Estimates, from a fitted model

For each compound: ML-estimated fusion temperature [kelvins]; ML-estimated Debye θ [K]; ML-estimated thermal conductivity [W m⁻¹ K⁻¹]
indium europium oxide (InEuO3) (R-3c): 2087 402 6.3
F6Hf3La2N4: 1900 374 2.92
Mg5Co2: 958 398 26.6
BaZn3F8: 1167 344 1.76
Y3Tl: 1600 206 6.1
tungsten selenide (WSe3) (P21/c): 1041 176 4.24
potassium lithium arsenide (KLi2As): 1074 317 3.19
Sr-Fe-Ag-Sn compound Sr2Fe3Ag3Sn4: 1115 216 6.1
iron arsenide (FeAs3): 1186 407 6.1
F3OAs: 352 233 2.14
AgSb0.8Se2Sn0.2: 877 181 0.366
Cs2SeBr6: 899 125 0.498
RbTbSe4: 1233 203 1.06
CeNBr: 1520 245 4.21
CuLiN: 1089 449 10.7
Cu-Sr compound CuSr: 877 173 50.0
gadolinium manganese silicide (Gd2.1Mn0.9Si): 1490 251 2.64
Au-Hf compound Au3Hf: 1828 221 36.5
EuCdSiS4: 1343 255 1.39
dysprosium gallium cobalt selenide (Dy3GaCoSe7): 1477 235 0.98
Cs3AlCl6: 779 144 0.441
AlH9C3: 304 328 3.83
Ce2Te3O9: 1336 286 1.54
Ge0.51Si0.49C: 2191 856 143
Pd3Sb0.12Bi1.88S2: 952 156 9.0
Te0.02Ir0.91Se1.98: 1512 244 5.2
HoS0.891W0.099O0.006: 2361 266 10.4
FeAu2: 1341 211 34.8
Eu2Cd2Si2Sb2Se11: 1091 190 0.62
Zn-Sn compound Zn2Sn: 602 250 51
FPt (Cmcm): 909 187 31.8
niobium fluoride (NbF2): 1349 333 4.64